Estimates, from a fitted model

For each compound: ML-estimated E_g [electron volts]; ML-estimated volume per atom [Å^3]; ML-estimated formation enthalpy [eV/at.]; ML-estimated modulus of compression [GPa]
In1.71Sn0.29O3 | 3.55 12.57 -1.90 180
Ba3InS4F | 3.34 26.1 -2.27 47
Ga0.96In0.04As | 1.35 22.8 -0.40 72
Pt(IO3)2 | 2.01 14.55 -0.44 45
YTaGeTeO8 | 4.08 13.61 -2.49 90
Sr2CdN2 | 1.31 20.2 -0.55 67
AlCl0.18Br2.82H12O6 | 5.73 12.10 -1.22 18
SrNbAsO2 | 0.83 16.63 -2.37 100
K2Hg6S7 | 1.65 25.8 -0.51 35
Ag1.96Cs0.04MoO4 | 3.38 14.56 -1.26 71
Rb2Mg2Mo3O12 | 4.07 16.97 -2.34 32
BaHgGeS4 | 3.12 26.3 -1.04 34
Li3TaTe4 | 2.04 31.9 -0.77 10
CsKCr2O7 | 2.31 18.02 -1.95 19
CsCo2Cl3 | 2.21 26.1 -1.21 18
Sr1.99Ca0.01NiWO6 | 3.18 12.22 -2.62 150
AlAsS3 | 2.47 22.6 -0.71 21
Ba2Er2O5 (space group P-1) | 4.76 17.23 -3.51 100
Sc(AgS)3 | 1.48 19.63 -0.83 64
MgO0.6F0.4 | 6.98 9.95 -3.15 130
TiKO2 | 1.50 13.23 -2.73 100
KTbSnTe4 | 0.96 36.1 -0.96 19
Mn2SnSe4 | 1.25 23.6 -0.67 44
HY(Mo2O5)2 | 1.14 11.43 -2.29 150
Li2ZrWO6 (space group R3) | 3.96 10.70 -2.77 120
CdPSe2.6S0.4 | 2.36 24.5 -0.42 34
KAg2SbSe4 | 1.63 27.9 -0.41 27
Ni1.94Co0.06SiO4 | 4.18 9.60 -2.08 200
In1.78Al0.22HgSe4 | 1.50 27.7 -0.58 35
NaTi3Tl3Se8 | 0.70 25.2 -0.99 31
SrLa4O7 | 5.20 16.63 -3.63 110
NaInS1.61Se0.39 | 2.87 21.8 -1.06 45